Estimates, from a fitted model

# ML-estimated formation enthalpy [eV per atom]; ML-estimated modulus of compression [GPa]
GeBi2S4 | -0.36, 39.0
Fd-3m LiNi2O4 | -1.30, 130
Eu2SiO3F2 | -3.66, 85
NaIr | 0.09, 94
Eu2BiIO4 | -2.54, 76
PtBr | -0.21, 29.7
ZnRh2Br8 | -0.70, 18.9
Cs2SeF6 | -2.35, 14.1
HfCd1.16Zn1.84 | -0.21, 98
La2Tl3Fe | -0.36, 59
VNiGe | -0.38, 163
MgAl2Co | -0.33, 102
Ge3Ir5 | -0.25, 252
P63/mmc V2GaN | -0.79, 190
LuS3Dy | -2.31, 79
TiGe | -0.68, 135
YZrOF5 | -4.17, 83
TlSiSe2 | -0.48, 24.3
CoSbSe3 | -0.31, 37.2
PbNi | -0.04, 96
EuSr2 | -0.06, 12.3
Mn3Ni2As3Br4Cl12 | -0.95, 16.7
Cs3Bi2Cl3F6 | -2.33, 20.4
LaSeI | -2.06, 35.2
Cu3Lu2(SiO4)3 | -2.68, 130
Ti2O2Si2 | -1.91, 182
CeIn5 | -0.36, 58
I-42m V3BiSe4 | -0.74, 64
Cl2O3 | 0.01, 12.1
Ca0.8Y0.2F2.22 | -4.28, 86
RuO4 | -0.64, 12.2
VZnAs3 | -0.32, 84